Surrogate-model predictions

Fm-3m Al(111) on Fd-3m Si(100) / surrogate r²SCAN+rVV10 (remark: this method failed a lab check: work of separation) / ideal work of separation (W$_{sep}$): 1.76 J m⁻²
Cu(001) on Nb2O5(110) (B-type pentoxide structure) / surrogate r²SCAN+rVV10 (remark: this method failed a lab check: a work of adhesion's change between two substrates) / separation work: 1.1 J m⁻²